Approximate values from a learned model for materials that may not exist:

At the ML-r2SCAN level, Mo₂CoC (space group R3m) shows a room-temperature resistivity of 36 μΩ·cm.

According to ML-r²SCAN+rVV10, a (110) slab of Ga₂SiSe (space group I-42d) has a VBM depth below vacuum of 5.2 eV.

According to ML-r²SCAN+rVV10, ordered Zr₀.₂₅Ti₀.₇₅Sc₃O (space group Imm2) has a predicted band gap Eg of 0.0 eV.

According to ML-r2SCAN, non-crystalline Fe₀.₇₈K₀.₁₇Nb₀.₀₅ (remark: a learned potential made the glass; the modulus is about 15% above a fully relaxed glass's) has a modulus of elasticity of 57 GPa.

According to ML-r²SCAN+rVV10, bilayer Ga2Si2O5(OH)4 (remark: this method failed a lab check) has an interlayer separation energy of 0.37 J m⁻².

At the ML-r2SCAN level, In₃CrO₆ (space group Ia-3) shows a hole effective mass of 7 m_0.

At the ML model of a learned potential level, amorphous S-Ga-Sb (27 at.% Ga and 14 at.% Sb, balance S) shows a dens. of 3.7 g/cm³.

According to ML-RPBE, a (100) slab of ordered Zn₃In₁.₅Ga₄.₅SiPt₈ (space group Pca2₁) has a DFT-RPBE CO adsorption energy of -0.6 eV.

At the ML-r2SCAN level, a (010) slab of Ba₂SrTi₂O₇ (space group Fmm2) shows a VBM depth below vacuum of 3.3 eV.

At the ML-HSE06 level, Zn₃S₂O (space group Imm2) shows a predicted band gap Eg of 2.6 eV.

According to ML-r²SCAN+rVV10, Ba₂SnS₄ (space group Ama2) has a predicted band gap Eg of 3.0 eV.

At the ML-r²SCAN+rVV10 level, MnSn4Te5 (space group I4) shows an effective mass of electrons of 0.24 m_0.

At the ML-HSE06 level, Cs2Mg2(SeO4)3 (space group P213) (remark: without LO-TO splitting) shows a highest optical phonon frequency at Γ of 957 cm-1.

According to ML-r²SCAN+rVV10, Al₀.₅₅Bi₀.₄₅O₁.₅ glass (remark: a learned potential made the glass) has an energy of formation ΔEf of -2.4 eV per atom.

At the ML-r²SCAN+rVV10 level, a (110) slab of ordered CsSn₀.₅Si₀.₅Te₂ (space group P2₁/c) shows a specific surface energy of 0.2 J m⁻².

At the ML-r2SCAN level, Y₂In₄Ni₃Pt₃ (space group P31m) (remark: without LO-TO splitting) shows a highest optical phonon frequency at Γ of 209 cm-1.

According to ML-r²SCAN+rVV10, Al (100) on top of Ag₂O (100) (remark: this method failed a lab check) has a work of interfacial separation of 4.6 J m⁻².

At the ML-r2SCAN level, Zn₄Ge₂Sb₂₆As₁₃ (space group Ama2) shows a bulk modulus B of 38 GPa.

According to ML-r²SCAN+rVV10, 1L-WSSe (S side down) in contact with Cu₃Au (111) has a work of adhesion W_adh for rigid separation of 0.7 J m⁻².

At the ML-r²SCANh level, RbNdO₂ (space group R-3m) shows a total (electronic + ionic) dielectric constant of 16.

According to ML-r²SCAN, quasi-harmonic to first order, CoC (space group P6₃/mmc) has a r²SCAN orientation-averaged coefficient of linear thermal expansion at 300 K of 8 ppm/K.

At the ML-r2SCAN level, Gd and Si on each other's sites in Gd₂SiS₅ (space group C2/c) (charge: 0) shows a swap energy ΔE_swap for two nearby atoms of 3.5 eV.

According to ML-r²SCAN+rVV10, monolayer antimonene on Ag(100) has a work of adhesion W_adh for rigid separation of 0.9 J m⁻².

According to ML-r2SCAN, germanium hafnium oxynitride glass (Hf/(Ge+Hf) = 0.22, N/(N+O) = 0.78) (remark: a learned potential made the glass) has a low-frequency dielectric constant of 14.